Estimated by a model fitted to DFT

According to surrogate r2SCAN, interstitial Br (Brᵢ) diffusion in zincblende zinc selenide (F4̄3m, cubic) (charge state +1) has a migration barrier of 0.65 eV.
According to ML-predicted r2SCAN, the Ru–vacancy pair moving on the Si sublattice in diamond-cubic silicon (Fd3̄m, cubic) (charge state 0) has a migration barrier of 1.79 eV.
At the ML-predicted r2SCAN level, interstitial As (Asᵢ) diffusion in zincblende zinc sulfide (F4̄3m, cubic) (charge state -1) shows a migration barrier of 0.8 eV.
According to estimated HSE06, Sr migration by the vacancy mechanism in Al2O3 (C2/m) (θ-phase, on Al's site, paired with a vacancy of Al, charge -4) has a migration barrier of 3.07 eV.